# Learned estimates of DFT results (not simulated directly)

1. FePd6Zn2 (P63/mmc): ML-r²SCAN plasma frequency 4.26 eV
2. BaSbScS3 (Cmcm), S vacancy: ML-r2SCAN with HSE06 band edges (remark: further charges may be stable) (1+/0) CTL above the VBM 0.54 eV
3. Sr2Ti9Ge3O22 (P3m1), O vacancy: ML-DD-RSH-CAM (remark: further charges may be stable) (0/1-) CTL above the VBM 2.25 eV
4. Ge0.90625Si0.09375/Ge0.5625Si0.4375 heterostructure on a (110) Si0.375Ge0.625 substrate: ML-HSE06 + spin-orbit coupling (remark: this method failed a lab check) valence band offset (Si0.09375Ge0.90625 relative to Si0.4375Ge0.5625) 0.35 eV